Estimates, from a fitted model

yeah Hf0.0504Mg0.056Zr0.0056Al0.888N has an ML-estimated C33 of 360 GPa